Output of a DFT surrogate for known or invented materials:

Ag$_{10}$Cd$_5$Ti$_3$Zr$_2$Se$_{20}$ in P1, no. 1, at 300 K by ML-r2SCAN => four-phonon percentage of the total scattering rate of heat-carrying phonons 31.0
Gd$_2$GeO$_5$ in C2/c, no. 15, at 300 K by ML-r2SCAN => four-phonon percentage of the total scattering rate of heat-carrying phonons 10.5
CrYF$_6$ in R$\bar{3}$, no. 148, at 300 K by ML-r²SCAN+U => four-phonon percentage of the total scattering rate of heat-carrying phonons 25.2
Ca5MgS6 in C2/m, at 300 K by ML-r²SCAN+rVV10 => four-phonon percentage of the total scattering rate of heat-carrying phonons 11.9
SrNa$_6$O$_4$ in P6$_3$mc, no. 186, at 300 K by ML-r2SCAN => four-phonon percentage of the total scattering rate of heat-carrying phonons 9.5
TiCrCa$_2$O$_6$ in P2$_1$/c, no. 14, at 300 K by ML-r²SCAN+U => four-phonon percentage of the total scattering rate of heat-carrying phonons 8.5
WRb$_6$O$_6$ in R$\bar{3}$, no. 148, at 300 K by ML-r2SCAN => four-phonon percentage of the total scattering rate of heat-carrying phonons 12.7
AuNa$_2$KO$_2$ in Pnnm, no. 58, at 300 K by ML-r2SCAN => four-phonon percentage of the total scattering rate of heat-carrying phonons 13.6
Al$_4$SrC$_2$N$_2$ in P4$_2$/m, no. 84, at 300 K by ML-r2SCAN => four-phonon percentage of the total scattering rate of heat-carrying phonons 4.55
Sr7Bi2S10 in C2, at 300 K by ML-r²SCAN+rVV10 => four-phonon percentage of the total scattering rate of heat-carrying phonons 7.4
Ca$_4$Cl$_3$OF$_3$ in P4$_2$/nmc, no. 137, at 300 K by ML-r2SCAN => four-phonon percentage of the total scattering rate of heat-carrying phonons 11.9
AsMnHf$_2$O$_6$ in P4$_2$mc, no. 105, at 300 K by ML-r²SCAN+U => four-phonon percentage of the total scattering rate of heat-carrying phonons 8.6
Be$_3$Sb$_2$P$_4$ in P2$_1$/c, no. 14, at 300 K by ML-r²SCAN+rVV10 => four-phonon percentage of the total scattering rate of heat-carrying phonons 4.73
La$_2$BaS$_4$ in Pnma, no. 62, at 300 K by ML-r²SCAN+rVV10 => four-phonon percentage of the total scattering rate of heat-carrying phonons 5.8
Cu2O3 in Fdd2, at 300 K by ML-r2SCAN => four-phonon percentage of the total scattering rate of heat-carrying phonons 3.98
Ca$_2$RbIO$_6$ in P2$_1$/c, no. 14, at 300 K by ML-r2SCAN => four-phonon percentage of the total scattering rate of heat-carrying phonons 14.1
CaGe$_2$B$_2$O$_8$ in P$\bar{1}$, no. 2, at 300 K by ML-r2SCAN => four-phonon percentage of the total scattering rate of heat-carrying phonons 12.2
ThS3 in P21/m, at 300 K by ML-r²SCAN+rVV10 => four-phonon percentage of the total scattering rate of heat-carrying phonons 9.6
sulvanite-type copper tantalum telluride, at 300 K by ML-r2SCAN => four-phonon percentage of the total scattering rate of heat-carrying phonons 8.4
Mg$_2$CoO$_6$ in C2/m, no. 12, at 300 K by ML-r²SCAN+U+rVV10 => four-phonon percentage of the total scattering rate of heat-carrying phonons 6.9
Zr$_3$Ba$_2$S$_8$ in C2/m, no. 12, at 300 K by ML-r2SCAN => four-phonon percentage of the total scattering rate of heat-carrying phonons 6.0
Cu2HgGeS4 in I-42m, at 300 K by ML-r2SCAN => four-phonon percentage of the total scattering rate of heat-carrying phonons 27.5
MgMnTe2 in P-4m2, at 300 K by ML-r²SCAN+rVV10 => four-phonon percentage of the total scattering rate of heat-carrying phonons 28.0
Fe$_3$K$_2$P$_4$O$_{12}$F$_4$ in P2$_1$/c, no. 14, at 300 K by ML-r2SCAN => four-phonon percentage of the total scattering rate of heat-carrying phonons 21.1